Task: estimate the ML-DFT-r2SCAN result for tetragonal AuTi6Ag (P4/mmm, No. 123).
Answer: bulk modulus K 125 GPa

Q: What does ML-r²SCAN+rVV10 give for monoclinic Rh2PdSe4 (C2/m, No. 12)?
A: The bulk modulus K is 101 GPa.

Q: What does ML-r²SCAN+rVV10 give for cubic Ni23La6 (Fm-3m, No. 225)?
A: The bulk modulus K is 129 GPa.

Task: estimate the ML-r²SCAN+rVV10 result for hexagonal BiGa2Te (P-6m2, No. 187).
Answer: bulk modulus K 36.4 GPa

Q: What does ML-r²SCAN+rVV10 give for MnSSe (Pnma)?
A: The bulk modulus K is 37.0 GPa.

Q: What does ML-r²SCAN+rVV10 give for tetragonal Sn2Pa3CeSbSe14 (P4bm, No. 100)?
A: The bulk modulus K is 47.8 GPa.

Task: estimate the ML-DFT-r2SCAN result for tetragonal MgYSbF (P4/nmm, No. 129).
Answer: bulk modulus K 64 GPa

Task: estimate the ML-DFT-r2SCAN result for Sc4Ni3 (Pnma).
Answer: bulk modulus K 92 GPa